Machine-learning estimates, not calculations

Q: What does ML-r2SCAN+rVV10 give for Fm-3m Th(111) on R-3m RbHoO2(0001) (remark: this method failed a lab check: work of separation)?
A: The work of separation W_sep is 0.25 J m-2.

Task: estimate the ML-r2SCAN+rVV10 result for monoclinic TaAs₂(20-1)/cubic Mo₃Si(110).
Answer: work of separation W_sep 3.47 J m-2

Q: What does ML-r2SCAN+rVV10 give for D022 NbGa₃(112)/cubic SrO(100) (remark: this method failed a lab check: work of separation)?
A: The work of separation W_sep is 1.17 J m-2.

Q: What does ML-r2SCAN+rVV10 give for cubic BaF₂(110)/spinel ZnRh₂O₄(110)?
A: The work of separation W_sep is 1.38 J m-2.

Task: estimate the ML-r2SCAN+rVV10 result for zircon-type TaBO₄(100)/tetragonal CuAlSe₂(101).
Answer: work of separation W_sep 0.66 J m-2

Q: What does ML-r2SCAN+rVV10 give for hexagonal Nb₃Te₄(10-10)/C15 YRh₂(110)?
A: The work of separation W_sep is 2.27 J m-2.

Task: estimate the ML-r2SCAN+rVV10 result for orthorhombic PtGe₂(110)/L12 Ni₃Si(110).
Answer: work of separation W_sep 3.59 J m-2

Q: What does ML-r2SCAN+rVV10 give for cubic SrMg(111)/hexagonal SrAg₅(11-21)?
A: The work of separation W_sep is 1.57 J m-2.

Task: estimate the ML-r2SCAN+rVV10 result for orthorhombic ScGe(010)/rhombohedral RbPrSe₂(10-14) (remark: this method failed a lab check: work of separation).
Answer: work of separation W_sep 0.71 J m-2

Q: What does ML-r2SCAN+rVV10 give for rhombohedral Bi₂Te₂Se(0001)/monoclinic In₂Ge₂O₇(010)?
A: The work of separation W_sep is 0.44 J m-2.

Task: estimate the ML-r2SCAN+rVV10 result for orthorhombic Cu₂GeTe₃(101)/orthorhombic Y₄C₅(010).
Answer: work of separation W_sep 2.22 J m-2

Task: estimate the ML-r2SCAN+rVV10 result for Ca(001) on rock salt-structured KBr(110) (remark: this method failed a lab check: a work of adhesion's change between two substrates).
Answer: work of separation W_sep 0.37 J m-2